Wherever a method is named below, the value is a machine-learned estimate of what it would give, not a calculation or measurement. Some random noise has been added.

Based on surrogate r2SCAN, the interface segregation energy for one N atom in an interstitial position at an interface site in the NbGe2/Ge(110) stack (remark: an idealized interface) is estimated at -1.7 eV.
For the F interstitial in the interfacial region of Nb3Ge (A15)/Si(111) (remark: an idealized interface), the segregation energy (best interface site versus semiconductor bulk, negative values favour pile-up) expected from surrogate r2SCAN is -1.86 eV.
What does surrogate r2SCAN give for the segregation energy (best interface site versus semiconductor bulk, negative values favour pile-up) of an extra Mn atom between lattice sites sitting between the Rh2Ge (Co2Si type) film and the SiGe(001) surface (remark: an idealized interface)? -2.0 eV.
If you need the interface segregation energy (lowest-energy interface site minus semiconductor bulk site) for the In_Si substitutional defect at the buried interface of a-Ho2Si2O7-covered Si(001) (remark: an idealized interface; a learned potential made the glass), surrogate r2SCAN gives -0.1 eV.
